{"formula": "Y3Ga11", "sg": "Immm", "xc": "ML-DFT (r2SCAN)", "shear modulus G [GPa]": 30}
{"formula": "Nb3Ir8Pd5", "sg": "C2/m", "xc": "ML-DFT (r2SCAN)", "shear modulus G [GPa]": 135}